Calculated results with some random noise added

approximate HSE06 run on HfO2, In_Hf + V_Hf complex carrying total charge -5, monoclinic (remark: The guest and the vacancy have formal charges of one sign, so they may repel, and be kept together only by the definition) finished: migration enthalpy (along [0 0 1]) = 3.13 eV
approximate HSE06 run on monoclinic ZrO2, H interstitial immediately neighbouring the H_i defect finished: energy gain upon H_i(-1) + H_i(-1) → H_i–H_i(-2) = -0.07 eV
approximate HSE06 run on SiGe, ordered as zinc blende (the real alloy is random), As on Si's site next to a vacancy of Si (remark: As_Si–v_Si(0) can rearrange into a lower defect; As_Si–v_Si(-1) can rearrange into a lower defect) finished: position of the 0/-1 level above the VBM = 0.31 eV
approximate HSE06 run on diamond, one B atom in place of a host C atom as a nearest neighbour of one Be atom in place of a host C atom finished: complex binding energy for total charge 0 = 2.14 eV
approximate HSE06 run on YF3, Ni_i^+2, orthorhombic, unpaired electrons: 2 finished: rate-limiting migration barrier (along [0 1 0]) = 1.81 eV
approximate HSE06 run on Si, mobile interstitial Cu [0], diamond-cubic, unpaired electrons: 1 (remark: At the lowest form or the saddle a carrier is only weakly bound, and spreads over much of the supercell) finished: migration energy (in all three dimensions) = 0.09 eV
approximate HSE06 run on Hf0.5Zr0.5O2 in hafnia's polar orthorhombic form, with Hf and Zr in alternate (001) planes, nearest-neighbour pair of a single Ga atom replacing Hf and substitutional Y on the Hf site (remark: the host may rearrange around Ga_Hf–Y_Hf(+1); the host may rearrange around Ga_Hf–Y_Hf(0)) finished: +1/0 level relative to the VBM = 1.19 eV
approximate r2SCAN run on rock-salt MgO, Hf_int^+2, unpaired electrons: 2 (remark: If the spin changes on the way, to 0 unpaired electrons, the barrier in r2SCAN could be as low as 0.82 eV; If the spin changes on the way, to 0 unpaired electrons, the barrier in HSE06 could be as low as 0.78 eV) finished: activation energy for migration (in all three dimensions) = 1.64 eV